Values estimated by a neural network (not first-principles results)

1. Sc3InP4 (Pmmm): ML-r²SCAN L* value 72.2
2. Ba4SeTe3 (Cmmm): ML-r²SCAN bandgap (r2SCAN, SOC not included) 1.98 eV
3. In2O7Pd2 (Fmmm): ML-r²SCAN modulus of elasticity in tension 225 GPa
4. YAgPd2 (Cmcm): ML-r²SCAN minimum plasma energy ħω_p 3.71 eV
5. Br9Fr3Ru2 (P6_3/mmc): ML-r²SCAN+rVV10 shifted to the HSE06 gap refractive index at 589 nm for light polarized along c 2.19
6. Nb3CP6O24 (R3): ML-r²SCAN ab-plane hole mass 15.7 m_e
7. Ba5Li4Ag6Ge5Te20 (P-4b2): ML-r²SCAN+rVV10 atomic volume 32.0 Å³/atom
8. Fe2Gd3O23Rh3Te4 (P-31c): ML-r²SCAN+U gap to the next-higher conduction band in the same spin channel 0.00 eV
9. Al2CaZn (I4/mmm): ML-r²SCAN energy width ΔE of the hyperbolic window 0.000 eV
10. Bi3Ge3O11 (Pn-3): ML-r²SCAN unscreened Drude plasma frequency ħω_p 1.11 eV
11. CuIr2Y2 (Immm): ML-r²SCAN imaginary part of the interband dielectric function at 1.5 eV 20.6
12. BaMoO4 (Cmcm): ML-r²SCAN + SOC spin-orbit-induced spin splitting in the conduction band 0.0 meV